Estimates for ideal, clean interfaces

Within estimated r²SCAN+rVV10, a monoclinic Ba2TiO4(001)/hexagonal LiO(10-10) stack is found to have a work of separation of 1.02 J m⁻².
a cubic NbO(110)/cubic YSe(100) stack was studied in estimated r²SCAN+rVV10, where its work of separation equals 1.28 J m⁻².